Estimates, from a fitted model

For each compound: ML-estimated energy gap [electron volts]; ML-estimated relative permittivity; ML-estimated formation enthalpy [eV/atom]
K2Na0.15Ag2.85Sb3S7, 2.04 18.5 -0.52
KAuI4O11.2S0.8, 2.60 10.3 -0.67
Na0.4Li1.6SO4 (Cmcm, orthorhombic), 8.11 6.1 -2.1
Zr0.8Hf0.2O2, 5.15 24.3 -3.8
BaLi2SiS4, 4.22 9.4 -1.6
Bi2Se0.4802O0.4998S0.74Te1.22, 0.35 122 -0.43
LiZn2GaBr2O3, 4.99 6.7 -1.8
Rb2KEuBr6, 2.48 6.0 -2.0
Se2S2Br2CF3O3, 3.06 6.3 -0.9
SeI, 1.73 7.5 0.02
Na2Al2SiS6, 4.02 7.4 -1.3
Be2ZnSb2, 0.56 21.1 -0.03
NaPS2, 2.57 10.6 -0.72
In2Bi3IO7, 2.55 33.1 -1.4
Mg2.4Hg0.6As2, 0.99 22.4 -0.58
GeO1.94Te0.06, 4.04 8.3 -1.9
SrCrH2O5 (Pbca, orthorhombic), 2.75 8.3 -1.9
InN0.92P0.08 (P63mc, hexagonal), 0.83 13.3 -0.11
K2NbCuS3.76O0.24, 2.67 7.6 -1.2
Sr0.8Ca0.2RuS3, 0.45 16.8 -1.2
K2TlIn12BS21, 2.24 14.6 -0.80
LiBiTeS, 0.32 51 -0.66
Be0.48Zn0.52Se, 3.74 8.4 -0.9
Eu0.97Sr0.03O, 1.11 29.9 -3.2